Estimates for ideal, clean interfaces

ScPt3(100) on NiSb(10-10) was studied in surrogate r²SCAN+rVV10, where its interface separation energy equals 2.4 J m-2.
Within surrogate r²SCAN+rVV10, Ru4Si3(001) on ZrAl3(001) is found to have an interface separation energy of 3.7 J m-2.
ZrC(110) covered by Sr(111) was studied in surrogate r²SCAN+rVV10 (remark: this method has passed no lab check, and failed one on pairs that react), where its work of interfacial separation per unit area equals 2.4 J m-2.
Within surrogate r²SCAN+rVV10, TaN-terminated tungsten carbide-type TaN(10−11) covered by Re(0001) (remark: this method has passed no lab check, and failed one on pairs that react) is found to have a work of interfacial separation per unit area of 4.1 J m-2.
NdPt2(110) on TiAl(001) was studied in surrogate r²SCAN+rVV10, where its interface separation energy equals 4.3 J m-2.
ZrMo2(110) on PdCu3(110) was studied in surrogate r²SCAN+rVV10, where its interface separation energy equals 4.5 J m-2.
Within surrogate r²SCAN+rVV10, V3B4(001) on NiSi(111) is found to have an interface separation energy of 4.5 J m-2.
YGe3(001) on Pt3Te4(0001) was studied in surrogate r²SCAN+rVV10, where its interface separation energy equals 1 J m-2.
LaNbO4(010) on ZrSiO4(110) was studied in surrogate r²SCAN+rVV10, where its interface separation energy equals 0.7 J m-2.
BaNbO3(100) on LaYO3(100) was studied in surrogate r²SCAN+rVV10 (remark: this method failed a lab check: work of separation), where its interface separation energy equals 1.4 J m-2.
Within surrogate r²SCAN+rVV10, SiTe2(0001) on Ba2ZnO3(001) (remark: this method failed a lab check: work of separation) is found to have an interface separation energy of 0.4 J m-2.
Y4C5(010) on TiSi(001) was studied in surrogate r²SCAN+rVV10, where its interface separation energy equals 3.8 J m-2.
Within surrogate r²SCAN+rVV10, OsAl2(001) on Cs2PtCl6(100) is found to have an interface separation energy of 0.3 J m-2.
Within surrogate r²SCAN+rVV10, Sc3InN(100) on PtSn(10-11) is found to have an interface separation energy of 3.4 J m-2.
Pm-3m Cu3Au(110) on P-4m2 AlInAs2(100) [zincblende (110)] was studied in surrogate r²SCAN+rVV10 (remark: this method failed a lab check: work of separation), where its interface separation energy equals 1.7 J m-2.
Fm-3m Ac(111) on C2/m Gd3BiO3(20-1) was studied in surrogate r²SCAN+rVV10 (remark: this method failed a lab check: work of separation), where its interface separation energy equals 2.1 J m-2.